Surrogate-model predictions

crystal & method & remark & result \\
\hline
CaAg(001) [Cmcm] on La(100) [Fm$\bar{3}$m] & ML-predicted r2SCAN+rVV10 & - & work of interfacial separation 1.56 J/m2 \\
Bi(0001) [R$\bar{3}$m] on ZnSe(111)A [F$\bar{4}$3m] & ML-predicted r2SCAN+rVV10 & this method failed a lab check: work of separation & work of interfacial separation 0.41 J/m2 \\
Ba$_3$V$_2$O$_8$(0001) [R$\bar{3}$m] on NaBr(100) [Fm$\bar{3}$m] & ML-predicted r2SCAN+rVV10 & - & work of interfacial separation 0.32 J/m2 \\
P4/mcc TaTe4(110) on F-43m GaP(110) & ML-predicted r2SCAN+rVV10 & this method failed a lab check: work of separation & work of interfacial separation 0.54 J/m2 \\
ScNi$_2$(111) [Fd$\bar{3}$m] on MgB$_2$(0001) [P6/mmm] & ML-predicted r2SCAN+rVV10 & - & work of interfacial separation 4.83 J/m2 \\
P63/mmc Co(0001) on P63/m LaBr3(10-10) & ML-predicted r2SCAN+rVV10 & this method failed a lab check: work of separation & work of interfacial separation 0.5 J/m2 \\
PbTiO$_3$(110) [Pm$\bar{3}$m] on La$_2$O$_3$(01$\bar{1}$1) [P$\bar{3}$m1] & ML-predicted r2SCAN+rVV10 & - & work of interfacial separation 1.3 J/m2 \\
NaF(100) [Fm$\bar{3}$m] on BiF$_3$(100) [Pnma] & ML-predicted r2SCAN+rVV10 & - & work of interfacial separation 0.58 J/m2 \\
P63/mmc Re(10-11) on I-43d Cu15Si4(110) & ML-predicted r2SCAN+rVV10 & - & work of interfacial separation 4.52 J/m2 \\
Mo(110)/diamond-structured C(001) stack & ML-predicted r2SCAN+rVV10 & this method failed its lab check & work of separation (WoS) 4.22 J/m2 \\
Im-3m Fe(110) on I4/mmm Pt2Si(100) & ML-predicted r2SCAN+rVV10 & - & work of interfacial separation 4.48 J/m2 \\
CsCl(100) [Pm$\bar{3}$m] on MgO(100) [Fm$\bar{3}$m] & ML-predicted r2SCAN+rVV10 & - & work of interfacial separation 0.33 J/m2 \\